Properties predicted by machine learning:

Crystal  Symmetry  Method  Result
BaV5In6Co  Pmc21  ML-r2SCAN  CIELAB lightness L* 79
La2Mg3Ni2Zn  Cm  ML-r2SCAN  imaginary dielectric function ε2 (interband only) at 0.5 eV 69